Predictions of a model fitted to DFT for known or invented materials (not calculations):

## Sr₂CaHf₂SbO₉ (P1̄)
ML-r2SCAN results
r2SCAN high-frequency relative permittivity: 4.4